Estimated by a model fitted to DFT

formula & functional & remark & interface separation energy [J/m²] \\
\hline
I41/amd Mo2N(100) on P21/m ZrTe3(001) & ML-predicted r2SCAN+rVV10 & - & 1.41 \\
W(100) [Im-3m] on a trigonal TiTe2(0001) substrate & ML-predicted r2SCAN+rVV10 & - & 2.23 \\
Im-3m Cr(110) on P4/nmm PrOBr(001) & ML-predicted r2SCAN+rVV10 & this method failed a lab check: work of separation & 0.61 \\
tetragonal W2B(001) on a tetragonal SnO(001) substrate & ML-predicted r2SCAN+rVV10 & this method failed a lab check: work of separation & 1.73 \\
tetragonal Nb3Si2(100) on a cubic PaIr3(111) substrate & ML-predicted r2SCAN+rVV10 & - & 4.18 \\
trigonal CaI2(0001) on a rhombohedral RbLuS2(0001) substrate & ML-predicted r2SCAN+rVV10 & - & 0.15 \\
Pm-3m TaIr3(111) on R-3m B13C2(0001) & ML-predicted r2SCAN+rVV10 & - & 5.59 \\
tetragonal SrHCl(001) on a tetragonal Bi2OS2(001) substrate & ML-predicted r2SCAN+rVV10 & - & 0.42 \\
orthorhombic ZrSi2(010) on a rhombohedral ZnTiO3(0001) substrate & ML-predicted r2SCAN+rVV10 & this method failed a lab check: work of separation & 1.92 \\
I41md NbP(001) on Im-3m Cr(110) & ML-predicted r2SCAN+rVV10 & - & 3.82 \\
tetragonal Ba2ZrO4(001) on a tetragonal Ba2CaWO6(110) substrate & ML-predicted r2SCAN+rVV10 & - & 2.24 \\
hexagonal Zr5Al3C(10-10) on a tetragonal Sn(100) substrate & ML-predicted r2SCAN+rVV10 & - & 2.26 \\